Rough figures, taken from calculations and perturbed at random

## HfO2, Mg_int(+2), polar orthorhombic
approximate r2SCAN results
migration barrier (along [0 0 1]): 2.44 eV

## β-Si3N4, nearest-neighbour configuration of H at an interstitial site and H at an interstitial site
approximate HSE06 results
binding energy (positive if they attract) (H_i(-1) + H_i(+1) → H_i–H_i(0)): 3.01 eV